crystal, symmetry, method, result
"orthorhombic ThS2(011)/orthorhombic HfGeTe4(010), lattice match 2", -, ML-r2SCAN+rVV10 with HSE06 band edges, valence offset (film less substrate) -1.30 eV
monoclinic Hg(PF6)I, #5, ML-r2SCAN+rVV10, predicted band gap 2.03 eV